Estimated by a model fitted to DFT

We ran estimated r2SCAN+rVV10 on LaCu2(0001) on a Ta(100) substrate and found that its work of separation is 3.9 J/m².